Approximate values from a learned model for real and hypothetical materials (not simulated directly):

Formula  Symmetry  Case  Method  Remark  Result
YRh4ZnGa2  P4/mmm  -  ML-r2SCAN  -  bulk elastic modulus 174 GPa
Hf3MgPbSe8  P-31m  -  ML-r²SCAN+rVV10  -  modulus of elasticity in shear 24 GPa
Fe$_5$Co$_3$  #224  (221)-oriented surface  ML-r2SCAN  -  E$_{vac}$ − E$_F$ 4.3 eV
KAlVF$_6$  #74  -  ML-r²SCAN+U  -  bulk elastic modulus 64 GPa
interface of AgNbO$_3$ with PbSnO$_3$ on LaAl$_{0.75}$Sc$_{0.25}$O$_3$(001)  -  -  an ML model of a dielectric-dependent hybrid + spin-orbit coupling  this method failed a lab check  conduction band offset of PbSnO$_3$ with respect to AgNbO$_3$ 0.8 eV
C$_9$H$_7$AlS$_{10}$  #2  -  ML-r²SCAN+rVV10  -  effective mass of electrons 3 m_e
Pt$_5$Hg$_2$MgSi$_7$  #160  -  ML-r2SCAN  -  bulk elastic modulus 124 GPa
amorphous Ge23Se63Te14  -  -  ML-r²SCAN with HSE06's shift  a learned potential made the glass; this method failed a lab check  estimated Tauc band gap 1.4 eV